# Approximate values from a learned model

At the ML-r2SCAN level, Cu3Ni3Pd14 (P42/nnm, No. 134) shows a ΔHf (incl. SOC) of 0.0 eV/atom.

According to ML-r2SCAN, SiBi3Sb4Pd21 (P4/mmm) has a ΔHf (incl. SOC) of -0.3 eV/atom.

According to ML-r2SCAN, Ba9NiSn2 (P4/mmm, No. 123) has a ΔHf (incl. SOC) of -0.3 eV/atom.

According to ML-r2SCAN, BiCl6K2Na (Fm-3m, No. 225) has a ΔHf (incl. SOC) of -1.8 eV/atom.

According to ML-r2SCAN+rVV10, BiGaSe3 (P21/m) has a ΔHf (incl. SOC) of -0.4 eV/atom.

At the ML-r2SCAN level, Cd3GaRhZn (P63mc, No. 186) shows a ΔHf (incl. SOC) of -0.2 eV/atom.

At the ML-r2SCAN level, EuGdO8P2 (Pca21, No. 29) shows a ΔHf (incl. SOC) of -3.1 eV/atom.

According to ML-r2SCAN, Bi2F11Hf (Ibam, No. 72) has a ΔHf (incl. SOC) of -2.8 eV/atom.

According to ML-r2SCAN+U, O9PuSr3Ti2 (C2/m, No. 12) has a ΔHf (incl. SOC) of -3.4 eV/atom.

At the ML-r2SCAN level, Cd3Ga2HgS7 (I41/amd) shows a ΔHf (incl. SOC) of -0.7 eV/atom.

At the ML-r2SCAN+rVV10 level, CdMg3Se4 (P-43m, No. 215) shows a ΔHf (incl. SOC) of -1.3 eV/atom.

According to ML-r2SCAN+rVV10, As2BaSb2Si2 (Fdd2, No. 43) has a ΔHf (incl. SOC) of -0.4 eV/atom.